Machine-learning estimates, not calculations

Compound; Symmetry; System; Method; Result
molybdenite (MoS2); P63/mmc; first-neighbour pair formed by the Ni interstitial and the Cl_S substitutional defect; ML-estimated HSE06; binding energy (positive if they attract) (Cl_S(+1) + Ni_i(+1) → Cl_S–Ni_i(+2)) -0.51 eV
Si-I; -; pair made of a substitutional aluminum atom and vanadium in an interstitial position; ML-estimated DFT-HSE06; binding energy (positive if they attract) (Al_Si(-1) + vanadium_i(+2) + h⁺ → Al_Si–vanadium_i(+2)) 1.19 eV